Rh3Zr7 [Im-3m], V_Zr^×, Zr-rich conditions by ML-DFT (r2SCAN) → formation energy 2.07 eV
AgCuInGaTe4 [I-4], F_i by an ML model of the study of a defect (r²SCAN+rVV10, against HSE06's band edges) (remark: further charges may be stable) → defect's formation energy in mid-gap, under the growth that favours it 0.88 eV